Calculated results with some random noise added

SiC (space group F-43m), Al migration by the vacancy mechanism, 3C, on Si's site, paired with a vacancy of Si, charge -1 by approximate HSE06 (remark: The program warned of excitonic_instability at the lowest form or on the highest hop, so an electronic state may not be the lowest; At the highest saddle the closed shell isn't the lowest electronic state; If the spin changes on the way, to 2 unpaired electrons, the barrier in r2SCAN could be as low as 4.79 eV; If the spin changes on the way, to 2 unpaired electrons, the barrier in HSE06 could be as low as 5.42 eV) → energy barrier for diffusion (excluding formation) (in all three dimensions) 6.04 eV
C, Ca in interstitial configuration [+2], diamond-cubic, unpaired electrons: 2 by approximate HSE06 (remark: In r2SCAN a form with the displaced host atom further from the guest, or the host further rearranged, lies up to 0.6 eV below the lowest compact form; If the spin changes on the way, to 0 unpaired electrons, the barrier in r2SCAN could be as low as 2.29 eV, or lower if opposite spins part; If the spin changes on the way, to 0 unpaired electrons, the barrier in HSE06 could be as low as 2.50 eV, or lower if opposite spins part) → kinetic barrier to long-range diffusion (in all three dimensions) 2.39 eV
BeO (space group P63mc), migration of interstitial H, wurtzite, charge -1 by approximate r2SCAN → activation energy for migration (within the (0 0 1) plane) 1.49 eV
Ga2O3 (space group C2/m), migration of interstitial Ni, β-phase, charge +1, unpaired electrons: 1 by approximate HSE06 → long-range migration barrier (along [0 1 0]) 0.1 eV
zinc-blende InP, interstitial Ti atom in charge state +4 by approximate r2SCAN → diffusion barrier (in all three dimensions) 2.11 eV
GaAs, Si in interstitial configuration carrying total charge 0, zinc-blende by approximate HSE06 → migration barrier (in all three dimensions) 1.1 eV
germanium, Mn(i), q = +2, unpaired electrons: 5 by approximate r2SCAN → migration barrier (in all three dimensions) 0.68 eV
BAs (space group F-43m), interstitial Na atoms [+1], zinc-blende by approximate r2SCAN → hopping barrier for long-range diffusion (in all three dimensions) 1.72 eV
Si2N2O (space group Cmc21), Cr(i) in charge state +2, orthorhombic, unpaired electrons: 4 by approximate r2SCAN → long-range migration barrier (along [0 0 1]) 0.04 eV
SiGe, ordered as zinc blende (the real alloy is random), interstitial Ni atom carrying total charge 0 by approximate HSE06 → long-range migration barrier (in all three dimensions) 0.44 eV
ZrSiO4 (space group I41/amd), S migration by the interstitial mechanism, zircon-type, charge -2 by approximate r2SCAN (remark: In r2SCAN a form with the displaced host atom further from the guest, or the host further rearranged, lies up to 0.7 eV below the lowest compact form) → migration energy (along [0 0 1]) 0.9 eV